Surrogate-model predictions

MnPd (110)/Sr3SiO (001) was studied in ML-r2SCAN+rVV10 (remark: this method failed a lab check: work of separation), where its work per unit area to separate the interface into two free surfaces equals 1.35 J m⁻².
trigonal SiO2 (01-11)/Sn2S3 (001) was studied in ML-r2SCAN+rVV10, where its work per unit area to separate the interface into two free surfaces equals 0.7 J m⁻².
NiSb (10-11)/SrNb2O6 (011) was studied in ML-r2SCAN+rVV10 (remark: this method failed a lab check: work of separation), where its work per unit area to separate the interface into two free surfaces equals 1.11 J m⁻².
Within ML-r2SCAN+rVV10, ThIr5 (0001)/Ru (10-11) is found to have a work per unit area to separate the interface into two free surfaces of 5.77 J m⁻².